{"compound": "Ba3Ga2Ge2 (barium gallium germanide)", "space_group": "Immm, orthorhombic", "method": "ML-r2SCAN", "shear modulus [GPa]": 24.7}